# Learned estimates of DFT results for known or invented materials (not calculations)

ML-r2SCAN predicts that the (211) facet of LaSc4Ga5 intermetallic [P4/mmm] has a WF of 3.42 eV. ML-r2SCAN predicts that the (100) facet of La3Ag5 intermetallic [Cmcm] has a WF of 3.11 eV. ML-r²SCAN+rVV10 predicts that the (11-3) AuSbS3 surface [C2/m] has a WF of 5.37 eV. ML-r2SCAN predicts that the (102) Mn5GeSi2 surface [Amm2] has a WF of 4.38 eV. ML-r2SCAN predicts that the (210) surface of Tb3InN [Pm-3m] has a WF of 3.13 eV. ML-r2SCAN gives the (100) facet of niobium copper boride Nb5CuB3 [Pm] a WF of 4.09 eV. ML-r2SCAN gives the (11-20) facet of NbCr4 intermetallic [R-3m] a WF of 4.56 eV. ML-r2SCAN gives the (111) facet of TaFePt2 intermetallic [I4/mmm] a WF of 4.56 eV.